A machine-learned model estimated all of the following values to approximate the stated functional; they are not calculations or measurements. Some random noise has been added.

The ML-HSE06 hybrid DFT number for the E_bind (neutral defects, isolated defects minus complex) of Hf in an interstitial position next to Cu in an interstitial position (Hf_i–Cu_i) in α-germanium is about 1.1 eV.
For the complex binding energy (neutral defects, energy released on pairing) for calcium on a lattice site adjacent to tungsten at an interstitial site (Ca_Ge–Wᵢ) in α-Ge, the ML-HSE06 hybrid DFT value is 2.0 eV.
Applied to a defect pair of a substitutional selenium impurity at the carbon site and a substitutional gold impurity at the silicon site in 3C-SiC (F-43m), ML-HSE06 hybrid DFT gives the pair binding energy (neutral pair from neutral constituents, positive if bound) as about 3.2 eV.
Note that the ML-r2SCAN meta-GGA interface segregation energy for a single Be atom replacing Si located at the SiGe (001)/Ir2Si (Co2Si type) boundary (remark: an idealized interface) is -1.3 eV.
Going by ML-r2SCAN+rVV10, the work of separation after relaxation for Al3Sc (111) bonded to Al-ended 211 MAX-type V2AlC (0001) with N at 0.75 monolayer coverage in between (remark: this method has passed no lab check, and failed one on pairs that react) should be 2.1 J m⁻².
As for the interface between Al (001) and rock salt-type NaF (110) containing P at 2.3 atoms per nm² (remark: this method failed a lab check: a work of adhesion's change between two substrates), the relaxed work of separation (cost per unit area of detaching the film, with the impurity on the more favourable face) with ML-r2SCAN+rVV10 comes out at 0.52 J m⁻².
Q: What is the ML-HSE06 hybrid DFT E_bind (neutral defects, > 0 is attractive) for interstitial Fe next to interstitial Ni in diamond-cubic Ge (Fd-3m)? A: 0.75 eV.
Q: What is the ML-r2SCAN meta-GGA relaxed work of separation (cost per unit area of detaching the film, with the impurity on the more favourable face) for the interface between In (101) and rock salt-type LiF (001) containing F at 0.33 monolayer coverage (remark: not checked against measurements)? A: 0.2 J m⁻².
Here the neutral complex binding energy for the first-neighbour pair formed by the Si-on-S substitution and the Pt adatom in monolayer MoS2 is given by ML-HSE06 hybrid DFT as about 2.8 eV.
The dopant segregation energy that ML-r2SCAN meta-GGA assigns to a single Ti interstitial at the interface that Si (001) forms with a-SnO2 (remark: an idealized interface; a learned potential made the glass) is -2.72 eV.
